A fitted model's guesses for materials that may not exist (not simulated directly)

At the ML-r2SCAN+U level, CoSbO4 (space group P4/mbm) shows a formation energy of -1.40 eV/atom.
At the ML-r2SCAN level, Ba₂LiPt₄Ga₃ (space group P4̄m2) shows a formation energy of -0.83 eV/atom.
At the ML-r2SCAN level, Y₁₂Sn₁₂Pd₁₄Rh (space group Immm) shows a formation energy of -0.96 eV/atom.
At the ML-r2SCAN level, LaY₂Pd₄Ga₂ (space group C2/m) shows a formation energy of -0.87 eV/atom.
According to ML-r2SCAN, ZrCo₄Sn₆ (space group I4̄2m) has a formation energy of -0.03 eV/atom.
At the ML-HSE06 level, Cd3AsP (space group P42/nmc) shows a formation energy of -0.13 eV/atom.
At the ML-r2SCAN+U level, Ba₂PuO₅(OH) (space group P1) shows a formation energy of -2.61 eV/atom.
At the ML-r2SCAN+rVV10 level, Ca₄AgMg (space group C2/c) shows a formation energy of -0.11 eV/atom.
According to ML-r2SCAN, Tb₂Co₂In (space group Cmmm) has a formation energy of -0.32 eV/atom.
According to ML-r2SCAN, Nd₃CdNi₂P₄F₂ (space group P6̄m2) has a formation energy of -1.80 eV/atom.
According to ML-r2SCAN, NaZnAl2P3 (space group P21) has a formation energy of -0.61 eV/atom.
At the ML-PBEsol level, LiBa₆O₆(O₂) (space group P2₁/m) shows a formation energy of -2.31 eV/atom.
At the ML-r2SCAN+U level, MgCr₂(P₂O₇)₂ (space group P1) shows a formation energy of -2.54 eV/atom.
According to ML-r2SCAN, Ta₂Al₃Ge₂AsO₁₄ (space group Pbam) has a formation energy of -2.60 eV/atom.
According to ML-r2SCAN, CoAg₄Al₄ (space group Cmmm) has a formation energy of -0.13 eV/atom.
According to ML-r2SCAN+rVV10, La2Lu2SbTe4 (space group P-3m1) has a formation energy of -1.55 eV/atom.